Estimated by a model fitted to DFT

Calculations on Sb2Se3(100) deposited on CsAu(100) with surrogate r²SCAN+rVV10 yield a work per unit area to separate the interface into two free surfaces of 0.44 J/m^2.

Calculations on Au(111) deposited on Sr2PdO3(101) with surrogate r²SCAN+rVV10 (remark: this method failed a lab check: work of separation) yield a work per unit area to separate the interface into two free surfaces of 0.98 J/m^2.

Calculations on perovskite CaSnO3(100) deposited on WO3(001) with surrogate r²SCAN+rVV10 yield a work per unit area to separate the interface into two free surfaces of 1.07 J/m^2.

Calculations on TiB2(10-11) deposited on Ag(100) with surrogate r²SCAN+rVV10 yield a work per unit area to separate the interface into two free surfaces of 2.28 J/m^2.

With surrogate r²SCAN+rVV10, we obtain for ZrGe(110) deposited on Pt2Si(112) a work per unit area to separate the interface into two free surfaces of 3.05 J/m^2.

With surrogate r²SCAN+rVV10, we obtain for VN(001) with a Bi(0001) overlayer (remark: this method has passed no lab check, and failed one on pairs that react) a reversible work per unit area to separate the interface into two free surfaces of 0.73 J/m^2.

Calculations on Ti3Al(0001) deposited on KAlF4(102) with surrogate r²SCAN+rVV10 (remark: this method failed a lab check: work of separation) yield a work per unit area to separate the interface into two free surfaces of 0.61 J/m^2.

With surrogate r²SCAN+rVV10, we obtain for SrSn2As2(0001) deposited on hexagonal CdS(0001)A (remark: this method failed a lab check: work of separation) a work per unit area to separate the interface into two free surfaces of 0.48 J/m^2.

With surrogate r²SCAN+rVV10, we obtain for Ru(10-11) deposited on PdCu3(111) a work per unit area to separate the interface into two free surfaces of 4.04 J/m^2.

With surrogate r²SCAN+rVV10, we obtain for Nb3Pt(100) deposited on TiSe(10-10) a work per unit area to separate the interface into two free surfaces of 2.8 J/m^2.

With surrogate r²SCAN+rVV10, we obtain for LuMg(100) deposited on SiSe2(010) (remark: this method failed a lab check: work of separation) a work per unit area to separate the interface into two free surfaces of 2.79 J/m^2.

Calculations on R-3m Bi(01-12) on P41212 Ti5Si4(001) with surrogate r²SCAN+rVV10 yield a work per unit area to separate the interface into two free surfaces of 2.01 J/m^2.

With surrogate r²SCAN+rVV10, we obtain for AuSn(0001) deposited on MnIr(112) a work per unit area to separate the interface into two free surfaces of 3.01 J/m^2.

Calculations on CrB4(100) deposited on TiTe2(0001) with surrogate r²SCAN+rVV10 yield a work per unit area to separate the interface into two free surfaces of 1.91 J/m^2.

With surrogate r²SCAN+rVV10, we obtain for Fe3Al(111) deposited on Rb2TeCl6(111) (remark: this method failed a lab check: work of separation) a work per unit area to separate the interface into two free surfaces of 1.21 J/m^2.

With surrogate r²SCAN+rVV10, we obtain for TaSb2(10-1) deposited on VB(010) a work per unit area to separate the interface into two free surfaces of 2.59 J/m^2.

With surrogate r²SCAN+rVV10, we obtain for ZrMo2(100) deposited on B6O(01-12) (remark: this method failed a lab check: work of separation) a work per unit area to separate the interface into two free surfaces of 4.43 J/m^2.

With surrogate r²SCAN+rVV10, we obtain for TaTe4(100) deposited on ErSb(100) a work per unit area to separate the interface into two free surfaces of 0.56 J/m^2.

Calculations on TbZn(110) deposited on ThCu2P2(0001) with surrogate r²SCAN+rVV10 (remark: this method failed a lab check: work of separation) yield a work per unit area to separate the interface into two free surfaces of 2.04 J/m^2.

With surrogate r²SCAN+rVV10, we obtain for tetragonal zirconia-type HfO2(101) with an Au(001) overlayer (remark: this method failed a lab check: a work of adhesion's change between two substrates) a reversible work per unit area to separate the interface into two free surfaces of 0.82 J/m^2.

With surrogate r²SCAN+rVV10, we obtain for Nb2C(0001) with a V(110) overlayer (remark: this method has passed no lab check, and failed one on pairs that react) a reversible work per unit area to separate the interface into two free surfaces of 5.2 J/m^2.

With surrogate r²SCAN+rVV10, we obtain for TiO(20-1) deposited on YCu5(0001) a work per unit area to separate the interface into two free surfaces of 2.2 J/m^2.

With surrogate r²SCAN+rVV10, we obtain for Sc(0001) on CaZrO3(001) (orthorhombic perovskite structure) (remark: this method failed a lab check: a work of adhesion's change between two substrates) a reversible work per unit area to separate the interface into two free surfaces of 2.29 J/m^2.

Calculations on Co2MnSi(110) deposited on CdCN2(01-12) with surrogate r²SCAN+rVV10 (remark: this method failed a lab check: work of separation) yield a work per unit area to separate the interface into two free surfaces of 0.95 J/m^2.